A fitted model's guesses for real and hypothetical materials.

At the ML-r²SCAN+rVV10 with HSE06 band edges level, calcium sulfide (100) [Fm-3m]/cadmium selenide (10-10) [P6_3mc] shows a band offset VBM(CaS) − VBM(CdSe) of -0.5 eV.
According to ML-r²SCAN+rVV10 with HSE06 band edges, cadmium diarsenide (100) [I4_122]/gallium(II) sulfide (0001) [P6_3/mmc], coincidence cell 2 has a band offset VBM(CdAs2) − VBM(GaS) of 1.7 eV.
At the ML-r²SCAN+rVV10 with HSE06 band edges level, P2/c NiWO4(120) on I41/a SrWO4(101) shows a band offset VBM(NiWO4) − VBM(SrWO4) of 0.8 eV.
According to ML-r²SCAN+rVV10 with HSE06 band edges, niobium pentoxide (001) [C2/c]/aluminum nitride (11-20) [P6_3mc], coincidence cell 3 has a band offset VBM(Nb2O5) − VBM(AlN) of -1.0 eV.
According to ML-r²SCAN+rVV10 with HSE06 band edges, zirconia(001) [P4_2/nmc]/SrMg2As2(10-11) [P-3m1] has a band offset VBM(ZrO2) − VBM(SrMg2As2) of -4.4 eV.
According to ML-r²SCAN+rVV10 with HSE06 band edges, NaMgAs(101) [P4/nmm]/bismuth oxytelluride (101) [I4/mmm] has a band offset VBM(NaMgAs) − VBM(Bi2O2Te) of 0.2 eV.
At the ML-r²SCAN+rVV10 with HSE06 band edges level, silver aluminum sulfide (101) [I-42d]/tristrontium silicate (100) [P4/ncc] shows a band offset VBM(AgAlS2) − VBM(Sr3SiO5) of 0.0 eV.
At the ML-r²SCAN+rVV10 with HSE06 band edges level, I-42d AgInSe2(101) on I-42m Cu2CdSnS4(103) shows a band offset VBM(AgInSe2) − VBM(Cu2CdSnS4) of -0.1 eV.
According to ML-r²SCAN+rVV10 with HSE06 band edges, P42/mnm GeO2(110) on Ia-3 Lu2O3(110) has a band offset VBM(GeO2) − VBM(Lu2O3) of -1.0 eV.
At the ML-r²SCAN+rVV10 with HSE06 band edges level, ScAlN2(010) [Pmc2_1] [wurtzite (10-10)]/strontium titanate (100) [Pm-3m] shows a band offset VBM(ScAlN2) − VBM(SrTiO3) of 1.2 eV.
At the ML-r²SCAN+rVV10 with HSE06 band edges level, magnesium oxide (100) [Fm-3m]/sodium chloride (100) [Fm-3m] shows a band offset VBM(MgO) − VBM(NaCl) of 1.3 eV.
At the ML-r²SCAN+rVV10 with HSE06 band edges level, Fm-3m SrTe(100) on I4/mmm RbAgO(110) shows a band offset VBM(SrTe) − VBM(RbAgO) of 1.6 eV.